Estimated by a model fitted to DFT

Ta interstitial [+2] in fluorite CaF2 was studied in ML-estimated HSE06, where its diffusion barrier equals 2.22 eV.